The (10-12) surface of LiBaP in P63/mmc was studied in ML-r2SCAN+rVV10, where its surface energy γ equals 0.76 J/m^2.
Sn4SbP2 in R-3m, #166 was studied in ML-r2SCAN+rVV10, where its shear modulus equals 34.4 GPa.
an orthorhombic YF3(010)/orthorhombic InGaN2(010) [wurtzite (10-10)] heterostructure was studied in ML-r2SCAN+rVV10 with HSE06 band edges, where its hole barrier from YF3 into InGaN2 equals -4.89 eV.
Within ML-r²SCAN, Na6Cu9P8O32 in P-1, #2 (temperature: 300) is found to have an isotropic average of the lattice thermal conductivity tensor at 300 K without isotopic disorder (phonon Boltzmann equation, r2SCAN meta-GGA) of 1.28 W/m·K.